Crystal; Symmetry; Theory; Electronic contribution to the polarizability [Å³ per formula unit]
Cd2Ni5B2Pt4O18; P21/c; ML-r2SCAN+U; 43
Rb4CdI6; P4/mnc; ML-r2SCAN and r2SCAN+rVV10; 50
YLa2O4I; P4/mmm; ML-hybrid DFT (HSE06); 20
Cs2PtC2; P-3m1; ML-DFT (r2SCAN); 21